ML estimates for possibly hypothetical materials (not calculations)

| Crystal | Symmetry | Method | Result |
|---|---|---|---|
| CsRbP2S6 | Pmmn | ML-r2SCAN meta-GGA | high-frequency dielectric constant ε_∞ (r2SCAN) 3.7 |
| KMg3AlSi3O10(OH)2 | P1 | ML-r2SCAN meta-GGA | optical permittivity ε_opt 2.3 |
| Ca₃MoS₆ | P2₁/c, #14 | ML-HSE06 hybrid DFT | optical permittivity ε_opt 9 |
| Sr₃Ti₂O₇ | P4/mmm, #123 | ML-r2SCAN meta-GGA | optical permittivity ε_opt 5.0 |
| HgGa2S4 | I-4 | ML-r2SCAN meta-GGA | high-frequency dielectric constant ε_∞ (r2SCAN) 6.0 |
| K3AlO3 | C2/m | ML-HSE06 hybrid DFT | optical permittivity ε_opt 2.5 |
| Li₂Ta₆Sn₄S₉O₃ | P2₁, #4 | ML-r2SCANh | optical permittivity ε_opt 10 |
| PbCo₂Sn₂O₈ | I4₁/acd, #142 | ML-HSE06 hybrid DFT | optical permittivity ε_opt 4.5 |
| BaBiWO₆ | C2, #5 | ML-HSE06 hybrid DFT | optical permittivity ε_opt 4.3 |
| Mg₈Hg₃MoSbTe₁₁ | P1, #1 | ML-r2SCAN and r2SCAN+rVV10 | optical permittivity ε_opt 7.5 |
| MgNi2F6 | P-31m | ML-HSE06 hybrid DFT | optical permittivity ε_opt 2.3 |
| LaNdAmTlO₆ | P3̄, #147 | ML-r2SCAN meta-GGA | optical permittivity ε_opt 5.3 |
| TaSbWO₈ | P1, #1 | ML-r2SCAN meta-GGA | optical permittivity ε_opt 4.8 |
| Ra₃SiO₅ | P4/n, #85 | ML-HSE06 hybrid DFT | optical permittivity ε_opt 3.4 |
| Zn7In2SiS12 | P2 | ML-r2SCANh | optical permittivity ε_opt 5.2 |
| Cs2LaReN4 | Pmn21 | ML-r2SCAN meta-GGA | high-frequency dielectric constant ε_∞ (r2SCAN) 4.7 |